Estimated by a model fitted to DFT

The nickel–hafnium complex (Ni_i–Hf_Ga) in gallium mononitride was studied in ML-HSE06, where its binding energy (positive if they attract) (between neutral defects) equals 0.15 eV.

Within ML-HSE06, the copper–selenium complex (Cu_i–Se_O) in zircon-type hafnium(IV) silicate is found to have a binding energy (positive if they attract) (Se_O(+3) + Cu_i(+2) → Se_O–Cu_i(+5)) of -1.37 eV.

Within ML-HSE06, the potassium–aluminum complex (K_i–Al_Sc) in cubic scandium sesquioxide (#206) is found to have a binding energy (positive if they attract) (Al_Sc(0) + K_i(-1) → Al_Sc–K_i(-1)) of 0.67 eV.

Within ML-predicted HSE06, Sb on Ga's site next to interstitial Li in zinc-blende GaAs (F-43m) is found to have a binding energy (positive if they attract) (Fermi level at the conduction band's bottom) of -0.05 eV.